Output of a DFT surrogate for real and hypothetical materials (not simulated directly):

| crystal | functional | remark | work of separation [J/m²] |
|---|---|---|---|
| cubic CoAl2O4(110) deposited on columbite MgNb2O6(010) | ML-r2SCAN+rVV10 | this method failed a lab check | 1.72 |
| anti-PbCl2-type Cs2S(100) deposited on cubic ZnAl2O4(110) | ML-r2SCAN+rVV10 | this method failed a lab check | 0.74 |
| orthorhombic Si2N2O(110) deposited on ZrSi2-type HfGe2(010) | ML-r2SCAN+rVV10 | this method failed a lab check | 2.36 |
| cubic KCl(110) deposited on fcc Rh(100) | ML-r2SCAN+rVV10 | this method failed a lab check | 0.85 |
| tetragonal AlInP2(100) [zincblende (110)] deposited on rhombohedral NaYS2(10-11) | ML-r2SCAN+rVV10 | this method failed a lab check | 0.66 |
| Fm-3m YN(100) on Pm-3n V3Ge(110) | ML-r2SCAN+rVV10 | this method failed a lab check | 2.72 |
| tetragonal Hf3Te2(001) deposited on hexagonal NbSe2(0001) | ML-r2SCAN+rVV10 | this method failed a lab check | 0.47 |
| trigonal Ti3O(10-11) deposited on orthorhombic TlF3(010) | ML-r2SCAN+rVV10 | this method failed a lab check | 6.09 |
| cubic TbHg(111) deposited on cubic Si(111), lattice match 2 | ML-r2SCAN+rVV10 | this method failed a lab check | 2.62 |
| cubic NaBr(100) deposited on orthorhombic SiSe2(110) | ML-r2SCAN+rVV10 | this method failed a lab check | 0.14 |
| cubic SrHg(100) deposited on trigonal ZrTe2(0001) | ML-r2SCAN+rVV10 | this method failed a lab check | 1.20 |
| Fm-3m NaF(100) on Pnma MoO3(100) | ML-r2SCAN+rVV10 | this method failed a lab check | 0.17 |
| cubic InAs(111)A deposited on tetragonal SnO2(110), lattice match 2 | ML-r2SCAN+rVV10 | this method failed a lab check | 1.22 |
| P-6m2 WN(10-12) on Fm-3m NbC(100) | ML-r2SCAN+rVV10 | this method failed a lab check | 4.11 |
| Pm-3m HfRu(111) on P21/m ZrSe3(001) | ML-r2SCAN+rVV10 | this method failed a lab check | 2.79 |
| hexagonal SrAgP(0001) deposited on rhombohedral Ga2O3(10-11) | ML-r2SCAN+rVV10 | this method failed a lab check | 1.59 |